# Predictions of a model fitted to DFT (not simulated directly)

1. C2Mo2Zr [P321, No. 150]: ML-r²SCAN elastic constant (C33) 431 GPa
2. Ag2As2LaSr [P-3m1, No. 164]: ML-r²SCAN elastic constant (C33) 85 GPa
3. La9Mg2N16Sc10 [Pmn21, No. 31]: ML-r²SCAN elastic constant (C33) 203 GPa
4. CsAs4 [P41212]: ML-r²SCAN elastic constant (C33) 24 GPa
5. La2Y2Mn3CuSbPt3 [P3m1]: ML-r²SCAN elastic constant (C33) 115 GPa
6. K2Hf3O8 [P4bm]: ML-r2SCAN+U and HSE06 elastic constant (C33) 115 GPa
7. Fe2Ni5Pd2 [Fmmm, No. 69]: ML-r²SCAN elastic constant (C33) 295 GPa
8. B2H3N4O4Rb [P21/c, No. 14]: ML-r2SCAN+rVV10 elastic constant (C33) 49 GPa
9. Hf4TaAl5 [I4/m]: ML-r²SCAN elastic constant (C33) 200 GPa
10. CuMnScZn [Pmmm, No. 47]: ML-r²SCAN elastic constant (C33) 136 GPa
11. AlKSe2 [I4/mcm, No. 140]: ML-r2SCAN+rVV10 elastic constant (C33) 108 GPa
12. Co2Ge2Zn [Pmma, No. 51]: ML-r²SCAN elastic constant (C33) 287 GPa
13. GeNb2 [I4/mmm, No. 139]: ML-r²SCAN elastic constant (C33) 352 GPa
14. Al3Au2Eu2 [C2/m, No. 12]: ML-r²SCAN elastic constant (C33) 119 GPa
15. Bi2Cu8Mg3NNi [P-6m2, No. 187]: ML-r²SCAN elastic constant (C33) 151 GPa
16. C26H26Cu2Cl8O8 [P-1, No. 2]: ML-r2SCAN+rVV10 elastic constant (C33) 27 GPa
17. FeLa2O6Sc [P21/c, No. 14]: ML-r2SCAN+U elastic constant (C33) 278 GPa
18. Eu3Ga2P4 [I-4, No. 82]: ML-r2SCAN+rVV10 elastic constant (C33) 95 GPa
19. Al3Ca9Fe2Pt4 [P4/mmm, No. 123]: ML-r²SCAN elastic constant (C33) 76 GPa
20. FeGaIn [I4mm, No. 107]: ML-r²SCAN elastic constant (C33) 140 GPa
21. Al3PdPtAu [I4/mmm]: ML-r²SCAN elastic constant (C33) 202 GPa
22. C2InSc2SiZr2 [P1, No. 1]: ML-r²SCAN elastic constant (C33) 215 GPa
23. CeMn3Al2Mo3Ru18 [R3m]: ML-r²SCAN elastic constant (C33) 381 GPa
24. MgHgCd2Te4 [I-42m]: ML-r2SCAN+rVV10 elastic constant (C33) 49 GPa